Estimates for ideal, clean interfaces

Within ML-predicted r2SCAN+rVV10, Immm V3B4(001) on Fmmm Cs2P3(111) (remark: this method failed a lab check: work of separation) is found to have an ideal work of separation of 1.12 J/m2.
Within ML-predicted r2SCAN+rVV10, Pm-3m LaSn3(110) on P21/m MoTe2(001) is found to have an ideal work of separation of 0.74 J/m2.
Pt₃Sn(111) on top of TaB(101) was studied in ML-predicted r2SCAN+rVV10 (remark: this method has passed no lab check, and failed one on pairs that react), where its ideal work of separation equals 3.9 J/m2.
Pd₄S(100) on ZnGeP₂(100) was studied in ML-predicted r2SCAN+rVV10 (remark: this method failed a lab check: work of separation), where its ideal work of separation equals 2.96 J/m2.
Within ML-predicted r2SCAN+rVV10, monoclinic MoTe₂(001) on body-centered cubic W(100) is found to have an ideal work of separation of 2.15 J/m2.
Pt₃Sn(111) on top of diamond-type C(111) was studied in ML-predicted r2SCAN+rVV10 (remark: this method failed its lab check), where its ideal work of separation equals 1.41 J/m2.
Al(111) on NaH(100) was studied in ML-predicted r2SCAN+rVV10 (remark: this method failed a lab check: work of separation), where its ideal work of separation equals 0.45 J/m2.
PtGe(001) on Ta₄AlC₃(0001) was studied in ML-predicted r2SCAN+rVV10, where its ideal work of separation equals 3.59 J/m2.
Within ML-predicted r2SCAN+rVV10, NbAu₂(112̄0) on WC(101̄0) is found to have an ideal work of separation of 3.93 J/m2.
Within ML-predicted r2SCAN+rVV10, P-6m2 WN(0001) on F-43m AlSb(111)B (remark: this method failed a lab check: work of separation) is found to have an ideal work of separation of 3.36 J/m2.
Within ML-predicted r2SCAN+rVV10, P63/mmc Ru(10-11) on Pm-3m ErMg(110) is found to have an ideal work of separation of 4.12 J/m2.
AuSn(101̄0) on Sr(101̄0) was studied in ML-predicted r2SCAN+rVV10, where its ideal work of separation equals 1.92 J/m2.
Cmcm BaPd(111) on P4/mmm MnAl(001) was studied in ML-predicted r2SCAN+rVV10, where its ideal work of separation equals 1.92 J/m2.
Within ML-predicted r2SCAN+rVV10, Ni₃Se₂(011̄2) on W₅Si₃(110) is found to have an ideal work of separation of 2.36 J/m2.
Within ML-predicted r2SCAN+rVV10, P63/mmc PtSb(10-10) on Fm-3m LaN(100) (remark: this method failed a lab check: work of separation) is found to have an ideal work of separation of 0.83 J/m2.
Sb(0001) on top of Ti-terminated CaTiO₃(010) was studied in ML-predicted r2SCAN+rVV10 (remark: this method failed a lab check: a work of adhesion's change between two substrates), where its ideal work of separation equals 0.36 J/m2.
Within ML-predicted r2SCAN+rVV10, FeNi₃(100) on LiPb(101̄1) is found to have an ideal work of separation of 2.62 J/m2.
Within ML-predicted r2SCAN+rVV10, Zn(0001) on CaF2(111) (fluorite structure) (remark: this method failed a lab check: a work of adhesion's change between two substrates) is found to have an ideal work of separation of 0.38 J/m2.
Within ML-predicted r2SCAN+rVV10, LiPb(101̄1) on LuS(100) is found to have an ideal work of separation of 1 J/m2.
Within ML-predicted r2SCAN+rVV10, LuMg(110) on Sb₂Te₂Se(0001) (remark: this method failed a lab check: work of separation) is found to have an ideal work of separation of 1.64 J/m2.
LiO(101̄2) on Ca₄Bi₂O(001) was studied in ML-predicted r2SCAN+rVV10, where its ideal work of separation equals 1.36 J/m2.
P4/mmm PdHg(110) on Fm-3m Cs2TeBr6(111) was studied in ML-predicted r2SCAN+rVV10 (remark: this method failed a lab check: work of separation), where its ideal work of separation equals 0.37 J/m2.
Within ML-predicted r2SCAN+rVV10, SrTl(100) on WB(112) is found to have an ideal work of separation of 2.2 J/m2.
Within ML-predicted r2SCAN+rVV10, PtSi(011) on FePt(001) is found to have an ideal work of separation of 3.59 J/m2.
C2/m MnPS3(001) on Pmn21 Cu2CdSiS4(110) was studied in ML-predicted r2SCAN+rVV10, where its ideal work of separation equals 0.26 J/m2.
Pt₃Si(111̄) on CaPtF₆(112̄0) was studied in ML-predicted r2SCAN+rVV10 (remark: this method failed a lab check: work of separation), where its ideal work of separation equals 0.94 J/m2.
KAuO₂(010) on GaSb(110) was studied in ML-predicted r2SCAN+rVV10, where its ideal work of separation equals 0.25 J/m2.
IrGe₄(0001) on Zr₂Se(010) was studied in ML-predicted r2SCAN+rVV10, where its ideal work of separation equals 2.82 J/m2.
Fm-3m NiO(100) on R-3m KDyS2(0001) was studied in ML-predicted r2SCAN+rVV10, where its ideal work of separation equals 0.32 J/m2.
Within ML-predicted r2SCAN+rVV10, Ti₂N(111) on TaAs₂(201̄) is found to have an ideal work of separation of 3.57 J/m2.
Within ML-predicted r2SCAN+rVV10, CaAg(010) on Cd(101̄1) is found to have an ideal work of separation of 1.53 J/m2.
PaIr₃(110) on Pt(110) was studied in ML-predicted r2SCAN+rVV10, where its ideal work of separation equals 5.68 J/m2.